crystal, space group, system, functional, remark, result
Ga2Se2S, I4_1md, -, ML-r2SCAN+rVV10, without LO-TO splitting, highest optical phonon frequency at Γ 381 1/cm
Ir3Tc on an amorphous SiO2 substrate, -, -, ML-r²SCAN, a learned potential made the glass; this method failed a lab check, effective work function (EWF) 4.7 eV
KCaYBr6, P21, -, ML-HSE, -, electronic dielectric constant 2.8
SnV2O4 (tin vanadium oxide), Pmma, -, ML-r²SCAN, -, formation energy -2.2 eV per atom
"non-crystalline Ta2O5-Bi2O3 (46 mol% Bi2O3, balance Ta2O5)", -, -, ML-r2SCAN+rVV10, a learned potential made the glass, mass density ρm 8.3 g/cm³
SnS2 (0001)/InN (11-20) interface, -, -, ML-r2SCAN+rVV10, this method failed a lab check, work of separation W_sep 0.4 J/m²
AlTiOTe2, C2/m, -, ML-r²SCAN, -, formation energy -1.5 eV per atom
Tl2UO2(P2O7), Pmmn, "Tl self-interstitial (Tl_i), at the defect's most favorable μ limit", ML-r2SCAN with HSE06 band edges, further charges may be stable, ΔHf (EF = E_VBM + Eg/2) 0.5 eV